Surrogate-model predictions

{"formula": "germanium", "case": "interstitial Ni complexed with a substitutional Zn impurity", "xc": "ML-HSE06 hybrid DFT", "binding energy (positive if they attract) (between neutral defects) [eV]": 0.74}
{"formula": "monoclinic ZrO2", "sg": "P21/c", "case": "B on Zr's site next to In on Zr's site", "xc": "ML-predicted HSE06 hybrid DFT", "binding energy (positive if they attract) (B_Zr(+2) + In_Zr(0) → B_Zr–In_Zr(+2)) [eV]": 1.07}